{"compound": "C26H30Cu2S4O10", "space_group": "P-1", "method": "ML-r2SCAN+rVV10", "hole density-of-states effective mass [m0]": 8.7}
{"compound": "Tl2HgSiS4", "space_group": "I-42m", "method": "ML-r²SCAN", "hole density-of-states effective mass [m0]": 1.17}
{"compound": "Li3Tl2Br5", "space_group": "C2/m", "method": "ML-r2SCAN+rVV10", "hole density-of-states effective mass [m0]": 1.92}
{"compound": "RbHgSnF6", "space_group": "P312", "method": "ML-r²SCAN", "hole density-of-states effective mass [m0]": 20.7}
{"compound": "Hf3B10H10PtS7N7", "space_group": "P-1", "method": "ML-r2SCAN+rVV10", "hole density-of-states effective mass [m0]": 4.1}
{"compound": "Na2PuSbS4", "space_group": "P2/m", "method": "ML-r2SCAN+rVV10", "hole density-of-states effective mass [m0]": 5.6}
{"compound": "CaAg2(CO3)2", "space_group": "P-3", "method": "ML-r2SCAN+rVV10", "hole density-of-states effective mass [m0]": 13.9}
{"compound": "Rb2AcNpTe4", "space_group": "P2/m", "method": "ML-r2SCAN+rVV10", "hole density-of-states effective mass [m0]": 1.43}
{"compound": "Cs5OBr2Cl", "space_group": "Immm", "method": "ML-r2SCAN+rVV10", "hole density-of-states effective mass [m0]": 5.9}
{"compound": "Tl2CeI2F4", "space_group": "C2/m", "method": "ML-r2SCAN+rVV10", "hole density-of-states effective mass [m0]": 2.89}
{"compound": "Cs2AuF5", "space_group": "I4mm", "method": "ML-r2SCAN+rVV10", "hole density-of-states effective mass [m0]": 13.1}
{"compound": "RbWPO6", "space_group": "Ima2", "method": "ML-r²SCAN", "hole density-of-states effective mass [m0]": 6.8}
{"compound": "Li14Ca3In16Te25Se7", "space_group": "P-1", "method": "ML-r2SCAN+rVV10", "hole density-of-states effective mass [m0]": 2.31}
{"compound": "Ba2Ca5B4O13", "space_group": "C2/c", "method": "ML-r²SCAN", "hole density-of-states effective mass [m0]": 6.8}
{"compound": "PbThGe2O8", "space_group": "I-4m2", "method": "ML-r²SCAN", "hole density-of-states effective mass [m0]": 6.7}
{"compound": "La2Sc4Fe2CoO13", "space_group": "P-1", "method": "ML-r2SCAN+U", "hole density-of-states effective mass [m0]": 6.7}
{"compound": "CdTiTeO6", "space_group": "P-31c", "method": "ML-r²SCAN", "hole density-of-states effective mass [m0]": 9.3}
{"compound": "C10H10Li2O8Cl2", "space_group": "Imm2", "method": "ML-r2SCAN+rVV10", "hole density-of-states effective mass [m0]": 8.5}
{"compound": "AgCuO", "space_group": "Fddd", "method": "ML-r²SCAN", "hole density-of-states effective mass [m0]": 2.44}
{"compound": "Cs2Cd3F8", "space_group": "R-3", "method": "ML-r2SCAN+rVV10", "hole density-of-states effective mass [m0]": 15.1}
{"compound": "La2ZnSe4", "space_group": "Pnma", "method": "ML-r2SCAN+rVV10", "hole density-of-states effective mass [m0]": 1.70}
{"compound": "Al2RuO5", "space_group": "C2/c", "method": "ML-r2SCAN+U", "hole density-of-states effective mass [m0]": 6.7}
{"compound": "Cs2Zn3Cu8Ge3Se12S4", "space_group": "I-42m", "method": "ML-r²SCAN", "hole density-of-states effective mass [m0]": 2.35}
{"compound": "Pb3SbF9", "space_group": "P4/nmm", "method": "ML-r2SCAN+rVV10", "hole density-of-states effective mass [m0]": 6.9}
{"compound": "BaCu3O4", "space_group": "Cmmm", "method": "ML-r²SCAN", "hole density-of-states effective mass [m0]": 3.54}
{"compound": "RbBaZn[B(OH)4]F4", "space_group": "I-4", "method": "ML-r²SCAN", "hole density-of-states effective mass [m0]": 16.9}
{"compound": "GeV2O7", "space_group": "P-421m", "method": "ML-r²SCAN", "hole density-of-states effective mass [m0]": 6.8}
{"compound": "Cr3TeO8", "space_group": "P1", "method": "ML-r2SCAN+U", "hole density-of-states effective mass [m0]": 5.5}
{"compound": "Si11H9N5OS", "space_group": "P-1", "method": "ML-r2SCAN+rVV10", "hole density-of-states effective mass [m0]": 4.8}
{"compound": "LuRhO3 perovskite", "method": "ML-r2SCAN+U", "hole density-of-states effective mass [m0]": 3.62}
{"compound": "TlCd2F5", "space_group": "Cmcm", "method": "ML-r2SCAN+rVV10", "hole density-of-states effective mass [m0]": 6.0}
{"compound": "C12H12Br2CdN2O2", "space_group": "P-1", "method": "ML-r2SCAN+rVV10", "hole density-of-states effective mass [m0]": 5.4}